Surrogate-model predictions

- Im-3m Nb(110) on I4/mmm Y2BiO2(001): ML-predicted r²SCAN+rVV10 work of interfacial separation 2.95 J m-2
- cubic TiRu(110)/CrB-type NiB(010): ML-predicted r²SCAN+rVV10 work of interfacial separation 4.34 J m-2